Q: What does ML-r2SCAN meta-GGA give for SrY$_{7}$Ta$_{7}$Fe$_{2}$Sn$_{7}$O$_{46}$ (C2/m, monoclinic)?
A: The bulk modulus K is 194 GPa.

Q: What does ML-DFT (PBEsol) give for Ti$_{7}$TlGa$_{3}$Si$_{3}$Ru$_{4}$ (P4/mmm, tetragonal)?
A: The bulk modulus K is 129 GPa.

Task: estimate the ML-r2SCAN meta-GGA result for La$_{2}$Ce$_{11}$O$_{7}$ (P$\bar{6}$, hexagonal).
Answer: bulk modulus K 64 GPa

Task: estimate the ML-r2SCAN meta-GGA result for Y5Ga6 (Cmmm).
Answer: bulk modulus K 73 GPa

Task: estimate the ML-r2SCAN+rVV10 result for SrTi2SnO6 (R32).
Answer: bulk modulus K 117 GPa

Task: estimate the ML-r2SCAN+rVV10 result for Li$_{8}$Mn$_{3}$HgGe$_{4}$Se$_{16}$ (P2$_{1}$, monoclinic).
Answer: bulk modulus K 35.0 GPa

Task: estimate the ML-r2SCAN meta-GGA result for MgTi2B6 (Immm).
Answer: bulk modulus K 210 GPa

Task: estimate the ML-r2SCAN+rVV10 result for PtC$_{6}$N$_{2}$H$_{16}$Br$_{4}$ (P$\bar{1}$, triclinic).
Answer: bulk modulus K 13.3 GPa

Task: estimate the ML-r2SCAN meta-GGA result for NaLi$_{3}$Ru$_{4}$B$_{12}$ (R$\bar{3}$m, rhombohedral).
Answer: bulk modulus K 161 GPa

Q: What does ML-r2SCAN meta-GGA give for LiVTeSe2O4 (P-1)?
A: The bulk modulus K is 32.3 GPa.

Task: estimate the ML-r2SCAN+rVV10 result for BiAgTe2 (P-421m).
Answer: bulk modulus K 41.4 GPa

Task: estimate the ML-r2SCAN meta-GGA result for Ge$_{7}$Ag (Fm$\bar{3}$m, cubic).
Answer: bulk modulus K 70 GPa

Task: estimate the ML-r2SCAN+rVV10 result for ErYO$_{2}$(SeO$_{4}$) (P$\bar{1}$, triclinic).
Answer: bulk modulus K 118 GPa

Task: estimate the ML-r2SCAN+rVV10 result for Al2MgS2SeTe (R3m).
Answer: bulk modulus K 39.5 GPa

Task: estimate the ML-r2SCAN meta-GGA result for Ba$_{3}$TiIrO$_{7}$ (Cmcm, orthorhombic).
Answer: bulk modulus K 123 GPa

Q: What does ML-DFT (PBEsol) give for BeCoNi (I4/mmm)?
A: The bulk modulus K is 209 GPa.